Estimated by a model fitted to DFT

## TiAl3(112)/monoclinic MoO2(010) stack
surrogate r2SCAN+rVV10 results
work of separation: 2.8 J/m²

## Fd-3m TiW(111) [bcc (111)] on Im-3m W(110)
surrogate r2SCAN+rVV10 results
work of separation: 5 J/m²

## interface between Li(110) and molybdenum disilicide-type WSi2(110)
surrogate r2SCAN+rVV10 results
remark: this method has passed no lab check, and failed one on pairs that react
work of separation: 2 J/m²

## Pd13Te3(111)/Ag(111) stack
surrogate r2SCAN+rVV10 results
work of separation: 2.4 J/m²

## Bi2O2Se(112)/K2MgH4(001) stack
surrogate r2SCAN+rVV10 results
work of separation: 0.5 J/m²

## Na2HgO2(110)/PbTe(100) stack
surrogate r2SCAN+rVV10 results
work of separation: 0.5 J/m²

## Si(111)/Bi2GeTe4(0001) stack
surrogate r2SCAN+rVV10 results
work of separation: 0.9 J/m²

## Mo3Ge(110)/TaB2(10-11) stack
surrogate r2SCAN+rVV10 results
work of separation: 4.2 J/m²

## Ni3Sn4(100)/Sr2Ru3O10(100) stack
surrogate r2SCAN+rVV10 results
work of separation: 1.7 J/m²

## SrCl2(110)/SrMg2N2(10-11) stack
surrogate r2SCAN+rVV10 results
work of separation: 0.4 J/m²

## SrCaSi(001)/BaMg2Bi2(0001) stack
surrogate r2SCAN+rVV10 results
work of separation: 1.3 J/m²

## Mo(100)/PrBr3(11-20) stack
surrogate r2SCAN+rVV10 results
remark: this method failed a lab check: work of separation
work of separation: 0.9 J/m²

## NbGa3(001)/SrAl4O7(110) stack
surrogate r2SCAN+rVV10 results
remark: this method failed a lab check: work of separation
work of separation: 1.4 J/m²

## Ir(100)/ZrGe2(010) stack
surrogate r2SCAN+rVV10 results
work of separation: 5.7 J/m²

## R-3m RbTmO2(0001) on I4/mmm Sr4As2O(001)
surrogate r2SCAN+rVV10 results
work of separation: 0.3 J/m²

## I4/mmm ZrAl3(001) on I4/mcm Zr2Ni(101)
surrogate r2SCAN+rVV10 results
work of separation: 3.4 J/m²

## Sc5Ge3(0001)/La2O2Te(101) stack
surrogate r2SCAN+rVV10 results
remark: this method failed a lab check: work of separation
work of separation: 1.5 J/m²

## Fm-3m KF(100) on P21/c Ca3WO6(10-1)
surrogate r2SCAN+rVV10 results
work of separation: 0.7 J/m²

## Fm-3m Pb(110) on P3221 SiO2(10-10)
surrogate r2SCAN+rVV10 results
remark: this method failed a lab check: work of separation
work of separation: 1.6 J/m²

## AuSn4(001)/Rh(111) stack
surrogate r2SCAN+rVV10 results
work of separation: 2.7 J/m²

## interface between CuZn(110) and In2O3(0001) (corundum type)
surrogate r2SCAN+rVV10 results
remark: this method failed a lab check: a work of adhesion's change between two substrates
work of separation: 1.6 J/m²

## NiSi2(111)/CrO2(100) stack
surrogate r2SCAN+rVV10 results
work of separation: 1.9 J/m²

## BaAgP(0001)/YOF(0001) stack
surrogate r2SCAN+rVV10 results
work of separation: 0.4 J/m²

## Pb2ZrTiO6(110) [perovskite (100)]/ThOS(001) stack
surrogate r2SCAN+rVV10 results
work of separation: 1 J/m²